{"compound": "AgMg(110) on TiO2(101) (anatase structure)", "method": "ML-r²SCAN+rVV10", "remark": "this method failed a lab check", "ideal work of separation [J m-2]": 1.12}
{"compound": "Y3Ag3SnS8", "space_group": "#166", "method": "ML-r²SCAN", "m_e* [m_e]": 0.36}